A fitted model's guesses (not simulated directly)

ML-r²SCAN run on Cr1 H6 Mo2 N6 (P63/mcm, No. 193) finished: density-of-states mass m_d* for holes = 3.56 m_0
ML-r2SCAN+U run on ZnCr2F6 (zinc chromium fluoride) (C2, No. 5) finished: density-of-states mass m_d* for holes = 11.5 m_0